Neural-network predictions for materials that may not exist.

We ran ML-DFT-r2SCAN on monoclinic BaCuPdF$_{6}$ (C2) and found that its effective mass of electrons is 33 mₑ.

We ran ML-r²SCAN+rVV10 on amorphous As35Ga31Sn24Ge10 oxide (remark: a learned potential made the glass) and found that its modulus of elasticity is 81 GPa.

When the orthorhombic Zr$_{4}$GaN$_{2}$ (001) surface (Pmm2) is calculated with ML-RPBE, the RPBE-calculated adsorption energy E$_{ads}$ for OH is -2.07 eV.

When monoclinic Mg$_{4}$Ga$_{2}$BN$_{7}$ (C2/m) is calculated with ML-DFT-r2SCAN, the formation energy from the elements is -0.71 eV/atom.

We ran ML-DFT-r2SCAN on CaLu on amorphous SiO2 (remark: a learned potential made the glass) and found that its unrelaxed W$_{sep}$ is 3.29 J m-2.

When O incorporated on the P sublattice ($\mathrm{O_{P}}$) in orthorhombic AlSiP$_{3}$ (Pnma) (optimal growth conditions for forming the defect) is calculated with ML-r²SCAN with HSE06 band edges (remark: further charges may be stable), the E$_{form}$ (E$_{F}$ at midgap) is 2.17 eV.

We ran an ML model of the study of a defect (r²SCAN+rVV10, against HSE06's band edges) on La incorporated on the In sublattice ($\mathrm{La_{In}}$) in tetragonal Li$_{2}$InGaTe$_{4}$ (I$\bar{4}$) (remark: further charges may be stable) and found that its defect formation energy E$_{f}$ (E$_{F}$ at midgap, most favorable chemical potentials) is 1.66 eV.

When CrB on α-Ga2O3(0001) is calculated with ML-r²SCAN with HSE06 band edges (remark: this method failed a lab check), the E$_{c}$ − E$_{F}$ at the interface is 0.34 eV.

When a Na vacancy defect ($\mathrm{Vac_{Na}}$) in monoclinic Na$_{5}$ReO$_{6}$ (C2/m) is calculated with ML-r²SCAN with HSE06 band edges (remark: further charges may be stable), the (-/0) thermodynamic transition level above the valence band edge is 1.41 eV.

We ran ML-DFT-r2SCAN on cubic Mg$_{8}$InSn$_{4}$ (Pm$\bar{3}$m) (remark: without LO-TO splitting) and found that its highest optical phonon frequency at Γ is 250 1/cm.

We ran ML-DFT-r2SCAN on trigonal Ba$_{7}$AcNb$_{15}$TcO$_{48}$ (P3) and found that its bulk modulus B$_{0}$ is 83 GPa.

We ran ML-r²SCAN+rVV10 on monoclinic KGaF$_{3}$ (P2$_{1}$/c) and found that its effective mass of electrons is 1.31 mₑ.